# Output of a DFT surrogate

With ML-HSE06 hybrid DFT, we obtain for CaSmSnKO₅ (P2₁2₁2₁) a heat of formation of -2.50 eV per atom.
Calculations on LiIn₃Cr₂O₆ (P6₃/mcm) with ML-r2SCAN+rVV10 yield a shear modulus of 58 GPa.